Approximate values from a learned model for known or invented materials.

With ML-HSE, we obtain for the (100) surface of C10H8LaClN3O2 (space group P-1) (from the bulk band edges) an ionization energy of 6.6 eV.
Calculations on InNaTe$_2$ (space group I4/mcm) with ML-r²SCAN yield an electronic permittivity by r2SCAN of 8.
Calculations on FeTe$_2$O$_5$ (space group Pna2$_1$) with ML-r2SCAN+U (remark: without LO-TO splitting) yield a top optical phonon of 752 cm-1.
With ML-r²SCAN, we obtain for the (111) face of PtY$_2$SrO$_5$ (space group P4/mbm) a surface energy of 1.4 J/m2.